Machine-learning estimates, not calculations

compound  system  method  remark  result
monoclinic HfO2  nearest-neighbor pair of a nickel atom at an interstitial site and fluorine replacing an oxygen atom  ML-HSE06  shallow levels aren't counted  -1/-3 level relative to the VBM 5.63 eV
silicon  complex of a Cr atom at an interstitial site and a F interstitial  ML-predicted HSE06  shallow levels aren't counted  transition level above valence band (+2/0) 0.24 eV